Q: What does ML-DFT-r2SCAN give for Ba2PdPtIr6 (R-3m)?
A: The largest principal value of ω$_{p}$ is 3.33 eV.

Q: What does ML-DFT-r2SCAN give for Pt$_{9}$AuAl$_{2}$ (P4/mmm)?
A: The largest principal value of ω$_{p}$ is 5.09 eV.

Q: What does ML-DFT-r2SCAN give for Np$_{3}$Sc$_{3}$CuPt$_{4}$ (P2$_{1}$/c)?
A: The largest principal value of ω$_{p}$ is 2.05 eV.

Q: What does ML-DFT-r2SCAN give for ScAl$_{6}$SiPt$_{3}$Au$_{3}$ (P2$_{1}$/m)?
A: The largest principal value of ω$_{p}$ is 5.22 eV.